Source of all values: a machine-learned model estimating the named method's output, not calculations or measurements. Some random noise has been added.

ML-estimated HSE06 hybrid DFT predicts the binding energy for neutral defects (> 0 is attractive) for a defect pair of F replacing O and Si replacing O in hafnium(IV) oxide (Pca2$_1$) to be 2.4 eV.
The value we adopt for the ML-estimated HSE06 hybrid DFT binding energy (positive if they attract) (between neutral defects) of Vac_Al-Pd_Al in alpha-Al2O3 is 2.2 eV.
We report the ML-estimated HSE06 hybrid DFT association energy (neutral defects, energy cost of separating the pair) for a tin–fluorine defect pair (Sn_Sr–F_i) in tetragonal SrTiO3 (I4/mcm) as 3.57 eV.
We report the ML-estimated HSE06 hybrid DFT binding energy of the complex (energy cost of separating the pair) for neutral pair from neutral constituents for the aluminum–boron complex (Al_Ga–B_Ga) in gallium nitride (GaN) as 0.73 eV.
Based on ML-estimated HSE06 hybrid DFT, the binding energy for neutral defects (positive if bound) for a nearest-neighbor Sr_Si–Ni_i pair in Si2N2O (#36) is estimated at about 6.1 eV.
ML-estimated HSE06 hybrid DFT | the (Bi_{O} + Cl_{O}) complex in monoclinic ZrO2 (P2_1/c) | binding energy (positive means attraction) for neutral pair from neutral constituents | 2.80 eV
We report the ML-estimated HSE06 hybrid DFT binding energy of the complex for neutral defects (isolated defects minus complex) for the carbon–vacancy complex (C_O–v_O) in cubic yttrium oxide as 4.0 eV.
Here the Eb for neutral defects (positive = bound) for a pair made of a Cu interstitial and S on the N site in alpha-gallium nitride is given by ML-estimated HSE06 hybrid DFT as about 0.5 eV.
Applied to a defect pair of C at the O position and Mo in an interstitial position in monoclinic zirconium dioxide, ML-estimated HSE06 hybrid DFT gives the binding energy (positive if they attract) (between neutral defects) as 5.53 eV.
The ML-estimated HSE06 hybrid DFT value of the pair binding energy (energy cost of separating the pair) for neutral pair from neutral constituents for substitutional Mo on the Cd site next to the Na interstitial in CdTe is about 0.22 eV.
